Surrogate-model predictions for materials that may not exist

compound; symmetry; system; theory; remark; result
Sr6ScAl(BO3)6; R-3; N on O's site; ML-DFT-HSE06; further charges may be stable; donor level (+/0) above Ev 0.8 eV
AgRbSe; Cmcm; -; ML-r²SCAN and r²SCAN+rVV10; -; static dielectric constant κ 7